Calculated results with some random noise added

* zinc-blende ZnSe, interstitial Mo (Mo(i)) diffusion, charge state +1, unpaired electrons: 1: approximate r2SCAN (remark: The search reached its limit of time before it had tried every likely hop, so a lower path is likelier than usual; If the spin changes on the way, to 3 unpaired electrons, the barrier in r2SCAN could be as low as 0.98 eV; If the spin changes on the way, to 5 unpaired electrons, the barrier in r2SCAN could be as low as 0.67 eV) migration energy (Em) for three-dimensional transport 1.53 eV
* bixbyite Y2O3, S–vacancy pair moving on the O sublattice, charge state 0: approximate r2SCAN (remark: At the highest saddle the closed shell isn't the lowest electronic state) migration energy (Em) for three-dimensional transport 2.59 eV
* fcc Ir, Ag–vacancy pair moving on the Ir sublattice: approximate r2SCAN migration energy (Em) for three-dimensional transport 3.02 eV
* CoSi2 (Fm-3m), Ru migration by the vacancy mechanism, fluorite-type, on Co's site, paired with a vacancy of Co: approximate r2SCAN migration energy (Em) for three-dimensional transport 2.69 eV